Surrogate-model predictions

Within ML-predicted HSE06, Lu substituting for W beside Cd substituting for W in bulk 2H-WSe2 (remark: shallow levels aren't counted) is found to have a transition level above valence band (-1/-2) of 0.84 eV.

Within surrogate HSE06, C on As's site next to Re on In's site in CuAu-I ordered InGaAs2 [P-4m2] (an ordered alloy) (remark: shallow levels aren't counted) is found to have a +1/0 thermodynamic level below the CBM of 0.2 eV.

Within ML-predicted HSE06, Y on the Ga site next to a Ga_i interstitial in wurtzite GaN [P63mc] (remark: shallow levels aren't counted) is found to have a E(+1/-1) − E_VBM of 3.1 eV.

Within estimated HSE06, Lu at a site normally held by Zr as a nearest neighbour of P occupying one O site in HfZrO4 [Pc] (an ordered alloy) is found to have a neutral-state association energy of 2.52 eV.

Within estimated HSE06, a complex of the P_Al substitutional defect and Sn substituting for Al at nearest-neighbour separation in rhombohedral LaAlO3 (remark: shallow levels aren't counted) is found to have a 0/-1 level relative to the VBM of 5.17 eV.

Within estimated r2SCAN, the Bi_Si–V_Si complex [-2] in SiC [F-43m] (3C) is found to have a migration barrier of 3.73 eV.

Within estimated HSE06, C in place of one N atom next to a Cl interstitial in h-BN is found to have a binding energy (positive if they attract) (Fermi level at mid-gap) of 2.88 eV.

Within estimated HSE06, W on Ga's site next to Zn on Ga's site in zinc-blende GaAs is found to have a fixed-charge binding energy for W_Ga(+1) + Zn_Ga(-1) → W_Ga–Zn_Ga(0) of 0.33 eV.